This document contains no calculations or measurements, only machine-learned estimates of what each named method would give. Some random noise has been added.

In the estimated HSE06 description of Cu on Si's site next to interstitial Ti in diamond cubic Si (Fd-3m), the binding energy (positive if they attract) (between neutral defects) is 2.5 eV.
The estimated HSE06 data give the Eb (positive = bound) for neutral pair from neutral constituents for the Ag–Mn complex (Ag_i–Mn_i) in B4 zinc oxide as 0.7 eV.
Estimated dopant segregation energy (best interface site relative to the semiconductor interior, negative if the interface is preferred) for a single Mn interstitial in the interfacial region of ErGa2/SiGe(001) (remark: an idealized interface) (estimated r2SCAN): about -2.5 eV.
At the estimated HSE06 level, the association energy for neutral defects (> 0 is attractive) for a pair made of a Si vacancy and Sc at an interstitial site (V_Si–Sc_i) in zinc-blende SiGe (alloy with ordered site occupancy) is 3.44 eV.
Using estimated r²SCAN+rVV10, we find that the work of separation for NiAl(110) deposited over 1/4 ML of B on TaN(110) (rock salt structure) (remark: this method has passed no lab check, and failed one on pairs that react) is 3.6 J/m².
The estimated HSE06 data give the Eb for neutral pair from neutral constituents (positive = bound) for a Cu–P defect pair (CuSn–PSn) in tetragonal tin monoxide as about 0.95 eV.
For C on Ga's site next to interstitial Cr in CuAu-I ordered InGaAs2 (P-4m2, an ordered alloy), the E_bind (neutral defects, > 0 is attractive) expected from estimated HSE06 is 3.5 eV.
Question: For the (Li_i + Na_Sn) complex in rutile stannic oxide, what is the Eb for neutral defects (positive means attraction) in estimated HSE06? Answer: 3.20 eV.
Estimated HSE06 predicts the binding energy E_b for neutral pair from neutral constituents (energy cost of separating the pair) for Hf on Si's site next to interstitial Cr in zinc-blende SiGe (F-43m, an ordered alloy) to be 1.36 eV.
